| Compound | Symmetry | Theory | Transverse sound speed [km/s] |
|---|---|---|---|
| Sr2Pd intermetallic | P-3m1 | ML-r²SCAN | 1.48 |
| Ag2GeHgSTe3 | Cm | ML-r2SCAN+rVV10 | 1.40 |
| ScPdAu | I4mm | ML-r²SCAN | 1.95 |
| CuNiSTe | P42/m | ML-r²SCAN | 1.63 |
| C2ScSi3Ti2 | P2/m | ML-r²SCAN | 5.28 |
| Y3SnAs (yttrium tin arsenide) | Cmmm | ML-r2SCAN+rVV10 | 2.69 |
| S4Se2Zr3 | P3m1 | ML-r2SCAN+rVV10 | 2.32 |
| ordered Hf4Al0.25Ga0.75SiC2 | I-4m2 | ML-r²SCAN | 3.22 |
| FeOs7PtW7 | R3m | ML-r²SCAN | 2.88 |
| Mn3S4 (manganese sulfide) | P-1 | ML-r²SCAN | 2.84 |
| La12ZnSn3 intermetallic | P4/mmm | ML-r²SCAN | 1.81 |
| ordered Ba0.5Sr0.5Fe4B | P6/mmm | ML-r²SCAN | 2.84 |
| YbIrAl | Pnma | ML-r²SCAN | 1.88 |
| SrIrCuGa2 intermetallic | I-4m2 | ML-r²SCAN | 1.83 |
| La8SnBi5 intermetallic | I-4 | ML-r2SCAN+rVV10 | 1.81 |
| Hf2VSn3 intermetallic | R-3m | ML-r²SCAN | 2.48 |
| AlBi12Ga3In3Pd47 | P4/mmm | ML-r²SCAN | 1.89 |
| EuAg2Ge2 (europium silver germanide) | I4/mmm | ML-r²SCAN | 2.16 |
| Sc4Ru3Al intermetallic | R-3m | ML-r²SCAN | 2.93 |
| RhMnF3 (rhodium manganese fluoride) | Pm-3m | ML-r2SCAN+U | 2.55 |
| Ba3GeTe4 | Pmm2 | ML-r2SCAN+rVV10 | 1.75 |
| BaCaSn3 | I4mm | ML-r²SCAN | 1.53 |
| BaNi2In2 intermetallic | C2/m | ML-r²SCAN | 1.84 |
| Mn2N2O9Y6Zn | Pmm2 | ML-r²SCAN | 3.43 |
| Mg3In3Sn2 intermetallic | Pmmm | ML-r²SCAN | 1.34 |
| MgZn6 | R-3m | ML-r²SCAN | 1.94 |
| Zr6FeAl5 | Immm | ML-r²SCAN | 2.84 |
| Hf4ZrNb3V16 intermetallic | Pmmm | ML-r²SCAN | 2.02 |
| BaZn2Bi2 intermetallic | P4/nmm | ML-r²SCAN | 1.52 |
| Sc7Fe4Si11 (scandium iron silicide) | P-6m2 | ML-r²SCAN | 4.42 |
| Cu4TiTe4 (copper titanium telluride) | I-42m | ML-r²SCAN | 2.14 |
| ordered Sr0.2Ca0.8Se | C2/m | ML-r2SCAN+rVV10 | 2.98 |